# Machine-learning estimates for materials that may not exist (not calculations)

single-layer SnO/Ni(111) by ML-r2SCAN+rVV10 -> rigid work of separation 1.76 J m-2
single-layer WSSe (S side down)/Hf(10-10) by ML-r2SCAN+rVV10 -> rigid work of separation 3.25 J m-2
monolayer MoSi2N4 on WSi2(110) by ML-r2SCAN+rVV10 -> rigid work of separation 0.39 J m-2
single-layer BiOCl/TiS2 by ML-r2SCAN+rVV10 -> rigid work of separation 0.22 J m-2
monolayer HfS2 on IrTe2 by ML-r2SCAN+rVV10 -> rigid work of separation 0.26 J m-2
single-layer TiS3/Cu(100) by ML-r2SCAN+rVV10 -> rigid work of separation 1.55 J m-2
monolayer arsenene on Ir(100) by ML-r2SCAN+rVV10 -> rigid work of separation 2.55 J m-2
monolayer WS2 on Ir(100) by ML-r2SCAN+rVV10 -> rigid work of separation 1.66 J m-2